These calculated values have been blurred a little, so none is exact.

Modelling an indium atom occupying a gallium lattice site complexed with a gallium monovacancy in beta-gallium sesquioxide (C2/m, No. 12) (remark: In_Ga–v_Ga can rearrange into a lower defect) with approximate HSE06 hybrid DFT, one finds that the (2−/−) charge transition level below the CBM is about 2.17 eV.
The approximate r2SCAN meta-GGA value of the (0/+) charge transition level above the VBM for C on B's site next to O on N's site in h-BN (P63/mmc) is about 2.02 eV.
Density functional theory with approximate HSE06 hybrid DFT puts the shift in band alignment of In0.5Ga0.5As with respect to InP for interfacial Bi occupying As or P lattice sites in the In0.5Ga0.5As/InP(001) heterostructure (1.43×10¹⁴ cm⁻²) at about -0.01 eV.
Approximate r²SCAN (VASP, relaxed) predicts the ΔE_seg (bulk reference) for B-doped a-Ti0.50(Si,Ge)0.50/Si0.5Ge0.5 contact sample 13 (dopant on Si site 1, plane 2, coordination: 1 Ge + 3 Si) to be -0.17 eV.
Density functional theory with approximate r2SCAN meta-GGA puts the interface segregation energy E_seg with respect to bulk Si for interstitial Na at the Si0.5Ge0.5/Si(001) interface (0.84×10¹⁴ cm⁻²) (remark: the alloy is an ordered stand-in) at -0.20 eV.
Approximate PBE0 | a sulfur atom occupying an oxygen lattice site complexed with a tantalum atom occupying a hafnium lattice site in monoclinic hafnium(IV) oxide (remark: S_O–Ta_Hf(+5) may not be converged; the host may rearrange around S_O–Ta_Hf(+5); a level of S_O–Ta_Hf may be missing) | (3+/5+) charge transition level above the VBM | 1.58 eV
Approximate r2SCAN meta-GGA energy difference ΔE (N site in the 2nd GaN atomic plane minus main interfacial site) for P substituting for N at the Al0.25Ga0.75N/GaN(0001) heterointerface (2.85×10¹⁴ cm⁻²): about 0.02 eV.
